Estimates for ideal, clean interfaces

Calculations on NaCl(100) [Fm3̄m] on Al₂O₃(100) [C2/m] with estimated r²SCAN+rVV10 yield a W_sep of 0.3 J m-2.

Calculations on InSe(0001) [P6₃/mmc] on Ba₂ZnBi₂(011) [Ibam] with estimated r²SCAN+rVV10 yield a W_sep of 0.4 J m-2.

With estimated r²SCAN+rVV10, we obtain for Cu₃Al(001) [Pmmn] on Pt₂Si(112) [I4/mmm] a W_sep of 3 J m-2.

With estimated r²SCAN+rVV10, we obtain for K(100) [Im3̄m] on InBi(001) [P4/nmm] a W_sep of 1 J m-2.

Calculations on Ti₂O(011̄1) [P3̄m1] on HfGeTe₄(010) [Cmc2₁] with estimated r²SCAN+rVV10 (remark: this method failed a lab check: work of separation) yield a W_sep of 1.3 J m-2.

With estimated r²SCAN+rVV10, we obtain for P63/mmc Ta2GaC(0001) on P42/mnm MoO2(101) a W_sep of 3.8 J m-2.

Calculations on Co₂Al₉(101) [P2₁/c] on VP(101̄0) [P6₃/mmc] with estimated r²SCAN+rVV10 yield a W_sep of 2.6 J m-2.

Calculations on Hf₅Al₃N(101̄0) [P6₃/mcm] on Ga₂AsP(112) [P4̄m2] [zincblende (110)] with estimated r²SCAN+rVV10 (remark: this method failed a lab check: work of separation) yield a W_sep of 2.1 J m-2.